Surrogate-model predictions for possibly hypothetical materials:

With ML-HSE06 hybrid DFT, we obtain for Eu2MnAl2Si3O13 (P21/m) a predicted band gap of 1.19 eV.
Calculations on Ra2SrNb2CdO9 (P-3m1) with ML-HSE06 hybrid DFT yield a predicted band gap of 4.70 eV.
With ML-HSE06 hybrid DFT, we obtain for Zr3TeCl7 (P3m1) a predicted band gap of 1.24 eV.
With ML-DD-RSH-CAM, we obtain for Bi2ZrO5 (P1) a predicted band gap of 3.65 eV.
With ML-HSE06 hybrid DFT, we obtain for Sc20Ga16Co3Ni (R-3m) a predicted band gap of 0.00 eV.
With ML-G0W0 with spin-orbit coupling, we obtain for Hf3Zn2Hg7S12 (Ibam) a predicted band gap of 1.77 eV.
Calculations on CsTlHgBr6 (P312) with ML-HSE06 hybrid DFT yield a predicted band gap of 2.57 eV.
With ML-HSE06 hybrid DFT, we obtain for Ti5NbV12W3 (Pm) a predicted band gap of 0.00 eV.
Calculations on Mg2Sc2Sb2MoO11 (P4mm) with ML-HSE06 hybrid DFT yield a predicted band gap of 1.62 eV.
Calculations on AgTaWO6 (R3) with ML-HSE06 hybrid DFT yield a predicted band gap of 3.32 eV.
Calculations on Ra3Tl2Te5Br2 (I4/mmm) with ML-HSE06 hybrid DFT yield a predicted band gap of 0.17 eV.
Calculations on SbAs3S6 (P-1) with ML-HSE06 hybrid DFT yield a predicted band gap of 2.34 eV.
With ML-HSE06 hybrid DFT, we obtain for CuPtS3 (P63/mmc) a predicted band gap of 0.00 eV.
Calculations on CaNiIrAs2 (P4/nmm) with ML-HSE06 hybrid DFT yield a predicted band gap of 0.00 eV.
Calculations on Sr3SiO4Br2 (P21/c) with ML-HSE06 hybrid DFT yield a predicted band gap of 5.66 eV.
Calculations on NaLi2GaCl6 (R3) with ML-HSE06 hybrid DFT yield a predicted band gap of 5.39 eV.
With ML-HSE06 hybrid DFT, we obtain for DyY2In3O9 (P63cm) (remark: 4f levels left out) a predicted band gap of 3.64 eV.
Calculations on Li3Pb2NpS6 (C2/m) with ML-HSE06 hybrid DFT yield a predicted band gap of 1.09 eV.
With ML-HSE06 hybrid DFT, we obtain for Rb2AuSc3As (P213) a predicted band gap of 0.00 eV.
With ML-HSE06 hybrid DFT, we obtain for Cu4Ca4NiO9 (C2/m) a predicted band gap of 2.83 eV.
With ML-HSE06+D3, we obtain for LaAuS (R-3m) a predicted band gap of 0.62 eV.
With ML-HSE06 hybrid DFT, we obtain for Al7PtTe5 (I41/amd) a predicted band gap of 0.00 eV.
With ML-HSE06 hybrid DFT, we obtain for Y6Si2TeSe3 (C2/m) a predicted band gap of 0.00 eV.
Calculations on CsTlCeCl6 (P-31c) with ML-HSE06 hybrid DFT yield a predicted band gap of 2.38 eV.